- amorphous Zn56Hf18Zr14Ni12 oxide: ML-r²SCAN+rVV10 (remark: a learned potential made the glass) density 6.54 g/cm³
- barium hexaselenohypodiphosphate [P2_1/c], point defect H_i, Δμ at the growth limit of lowest defect ΔH_f: ML-r²SCAN+rVV10 with HSE06 band edges (remark: further charges may be stable) formation energy with Fermi level in mid gap 1.74 eV
- PtBe3Ir4 [P4/mmm], (001) surface plane: an ML model of the study of adsorption in HSE06 (starting from r²SCAN's structures) adsorption energy of CO by HSE06 -2.17 eV
- Si2CN4(100) with a Sn(110) overlayer: ML-r²SCAN+rVV10 with HSE06 band edges (remark: this method failed a lab check) electron barrier 3.43 eV
- body-centered cubic niobium metal, dilute Sn dopant: ML-r2SCAN heat of solution from its element -0.80 eV
- ordered Ga0.125Al0.875N [Cm], (Al_Ga + Ga_Al) defect complex, charge: 0: ML-r2SCAN energy to exchange two nearby atoms -0.18 eV
- Rh20VSc2B6 [P2/c]: ML-r2SCAN bulk modulus 249 GPa
- ThO2(111) grown on hexagonal MoS2(0001): ML-r²SCAN+rVV10 (remark: this method failed a lab check) work of separation 0.41 J/m²